A fitted model's guesses (not first-principles results):

| crystal | space group | case | method | remark | result |
|---|---|---|---|---|---|
| melt-quenched amorphous Sc₀.₇₃Y₀.₁₇La₀.₁O₀.₈₈N₀.₄₁ | - | - | ML-r²SCAN | a learned potential made the glass | static dielectric constant ε_0 23 |
| tetragonal AgPd₉Ti₂ | P4/mmm, #123 | Pd_Ag + Ag_Pd antisite pair, charge: 0 | ML-r²SCAN | - | antisite pair formation energy (nearby sites) 0.0 eV |